Estimates for ideal, clean interfaces

tetragonal Hf₂Si(101) on tetragonal NdOBr(001) by ML-predicted r²SCAN+rVV10 (remark: this method failed a lab check: work of separation) => W_sep 0.5 J/m2
Im-3m Li(110) on R-3m SnSb2Te4(0001) by ML-predicted r²SCAN+rVV10 (remark: this method failed a lab check: work of separation) => W_sep 1.7 J/m2
Pmmn Ag3Sn(001) on R-3m AgInO2(01-12) by ML-predicted r²SCAN+rVV10 (remark: this method failed a lab check: work of separation) => W_sep 0.9 J/m2
tetragonal TiAl(101) on hexagonal ZrB₂(0001) by ML-predicted r²SCAN+rVV10 => W_sep 5.4 J/m2
c-BN(110) on rock-salt LiI(110) by ML-predicted r²SCAN+rVV10 => W_sep 0.3 J/m2
cubic BaMoO₃(100) on bcc K(100) by ML-predicted r²SCAN+rVV10 => W_sep 0.8 J/m2
P63/mmc AuSn(10-11) on F-43m InAs(100) by ML-predicted r²SCAN+rVV10 (remark: this method failed a lab check: work of separation) => W_sep 1.2 J/m2
spinel ZnCr₂O₄(110) on cubic ZnSe(110) by ML-predicted r²SCAN+rVV10 => W_sep 1.1 J/m2
I4/mmm Pa(110) on P63/mmc Ru(10-10) by ML-predicted r²SCAN+rVV10 => W_sep 5.9 J/m2
tetragonal Ca₃BN₃(110) on SiO₂(101) [P4₁2₁2] by ML-predicted r²SCAN+rVV10 => W_sep 2.9 J/m2
PuBr3-type DyCl₃(010) on cubic InAs(111)A by ML-predicted r²SCAN+rVV10 => W_sep 0.4 J/m2
tetragonal NbPd₃(112) on cubic FeNi₃(111) by ML-predicted r²SCAN+rVV10 => W_sep 4.1 J/m2